ML-r2SCAN predicts that BaY2Pd9 (space group P-1) has a G of 37.7 GPa.
ML-r²SCAN with HSE06's shift gives amorphous antimony-tellurium-selenium-sulfur (51 at.% Sb, 22 at.% Te, 14 at.% Se and 13 at.% S) (remark: a learned potential made the glass; this method failed a lab check) an estimated band gap energy by the Tauc method of 0.64 eV.
ML-r²SCAN+rVV10 gives a (331)-oriented surface of LiScSi2Pt8 (space group F-43m) a surface energy γ of 1.88 J/m2.
ML-r²SCAN with hybrid band edges gives the holmium oxide/gallium nitride interface (remark: a learned potential made the glass; this method failed a lab check; 4f levels left out) a conduction-edge offset (Ho2O3 minus GaN) of 1.23 eV.
ML-r2SCAN predicts that V2Ru3O3 (space group Pmmm) has an estimated E_g of 0.00 eV.
ML-r2SCAN gives Au2SiP2 (space group P1) a plasma energy ħω_p of 1.40 eV.
ML-r2SCAN gives amorphous cobalt-tantalum-aluminum-silicon alloy (65 at.% Co, 18 at.% Ta, 8 at.% Al and 9 at.% Si) (remark: a learned potential made the glass) a ΔE_form of -0.09 eV/atom.
ML-HSE06 gives Cu3Pt(P2O7)2 (space group P1) an estimated E_g of 2.49 eV.
ML-r2SCAN gives CaAlSn5 (space group P3) a K_0 of 42.3 GPa.
ML-r2SCAN gives amorphous Zn58Ga27Ta15 oxide (remark: a learned potential made the glass) a static dielectric constant ε_0 of 14.1.
ML-HSE06 on a learned potential's paths gives calcium vacancy (Va_Ca) diffusion in burnt lime (space group Fm-3m) (ion charge: 2, path: the easiest) an activation barrier for hopping of 1.98 eV.
ML-r²SCAN with HSE06 band edges gives gallium nitride (000-1) contacted by rhodium germanide (remark: this method failed a lab check) a Schottky barrier to the conduction band of 1.10 eV.
ML-r²SCAN+rVV10 with HSE06 band edges gives trigonal SrMg2Sb2(0001)/pyroxene-type BiGaO3(001) a valence band offset ΔE_v (positive if lower in BiGaO3) of 2.57 eV.
ML-r²SCAN+U gives Mg9Co6Mo4O26 (space group R-3m) a m_e* of 6.7 mₑ.
ML-r²SCAN+rVV10 gives the Cu3Au(111)/monolayer hafnium diselenide contact an unrelaxed work of separation W_sep of 0.75 J/m2.
ML-r²SCAN+U+rVV10 gives Cs3KLiCo2Br4Cl5 (space group I-4) a m_e* of 35 mₑ.
ML-r2SCAN gives a (11-20)-oriented surface of Cs3NaGe2O8 (space group P-3m1) an ionization potential (IP) of 4.94 eV.
ML-r2SCAN predicts that Ca5TeS4 (space group R-3m) has an estimated E_g of 1.24 eV.
ML-r²SCAN+rVV10 predicts that fcc nickel(100) on top of hexagonal scandium diboride (10-11) (remark: this method failed a lab check) has a work of separation W_sep of 4.22 J/m2.
ML-B3LYP gives TlSb(SO4)2 (space group P-3) (remark: without LO-TO splitting) a top zone-centre optical mode of 1237 1/cm.
ML-r²SCAN on a learned potential's paths predicts that migration of the strontium interstitial in strontium gallate (space group P2_1) (ion charge: 2, path: the easiest) has an activation barrier for hopping of 0.81 eV.
ML-r²SCAN+rVV10 with HSE06 band edges predicts that hexagonal gallium(II) sulfide (0001)/orthorhombic BaCu2Se2(001) has a valence band offset ΔE_v (positive if lower in BaCu2Se2) of -1.27 eV.
ML-r²SCAN+rVV10 with HSE06 band edges predicts that trigonal SrZn2P2(10-11)/tetragonal lanthanum copper oxysulfide (001) has a valence band offset ΔE_v (positive if lower in LaCuOS) of 0.55 eV.
ML-r²SCAN+rVV10 predicts that monolayer PdS2 on NiAl(110) has an unrelaxed work of separation W_sep of 1.73 J/m2.